A fitted model's guesses (not calculations).

With ML-hybrid DFT (HSE06), we obtain for a F substitutional on O in VYO₄ (space group I4₁/a, No. 88) (remark: further charges may be stable) an ε(0/+) − E_v of 2.51 eV.
With ML-r2SCAN with HSE06 band edges, we obtain for interstitial H in NdSO₅H (space group P6₂22, No. 180) (remark: further charges may be stable; 4f levels left out) an ε(0/+) − E_v of 4.23 eV.
With ML-r2SCAN with HSE06 band edges, we obtain for a Pr substitutional on Sr in RhInSr₃O₆ (space group R3̄c, No. 167) (remark: further charges may be stable; 4f levels left out) an ε(0/+) − E_v of 2.73 eV.
Calculations on Ag on Sb's site in NaLi11TaSbO11 (space group P-1) with ML-r2SCAN with HSE06 band edges (remark: further charges may be stable) yield an ε(0/+) − E_v of 1.09 eV.
Calculations on an Al substitutional on Be in BeCl₂ (space group Ibam, No. 72) with ML-r2SCAN+rVV10 with HSE06 band edges (remark: further charges may be stable) yield an ε(0/+) − E_v of 4.89 eV.
With ML-r2SCAN+rVV10 with HSE06 band edges, we obtain for a Sr substitutional on Ag in SnCdAg₂S₄ (space group Pc, No. 7) (remark: further charges may be stable) an ε(0/+) − E_v of 1.54 eV.
With ML-r2SCAN with HSE06 band edges, we obtain for an O monovacancy in MoO₃ (space group P2₁/c, No. 14) (remark: further charges may be stable) an ε(0/+) − E_v of 2.88 eV.
Calculations on interstitial O in Rh₂Sc₄O₉ (space group P3̄c1, No. 165) with ML-hybrid DFT (HSE06) (remark: further charges may be stable) yield an ε(0/+) − E_v of 0.41 eV.
With ML-hybrid DFT (HSE06), we obtain for Te on As's site in Sr2Zn2As3 (space group C2/m) (remark: further charges may be stable) an ε(0/+) − E_v of 0.61 eV.
With ML-r2SCAN with HSE06 band edges, we obtain for a N monovacancy in C₁₂H₆N₂S₃ (space group P1̄, No. 2) (remark: further charges may be stable) an ε(0/+) − E_v of 0.05 eV.
Calculations on V on Zr's site in ZnZrNb2O8 (space group P2) with ML-hybrid DFT (HSE06) (remark: further charges may be stable) yield an ε(0/+) − E_v of 1.92 eV.
With ML-hybrid DFT (HSE06), we obtain for a Sn substitutional on In in ordered In₀.₅Al₀.₅P (space group I4̄2d, No. 122) (remark: further charges may be stable) an ε(0/+) − E_v of 2.21 eV.